Surrogate-model predictions

zinc-blende GaP (F-43m), extra, interstitial Cr atom beside C in place of one P atom by ML-predicted HSE06 (remark: shallow levels aren't counted) → ε(0/-1) above the valence band maximum 1.88 eV
SiC (P63mc), Fe_Si-V_Si pair carrying total charge +3, 4H by ML-r2SCAN → migration enthalpy 5.16 eV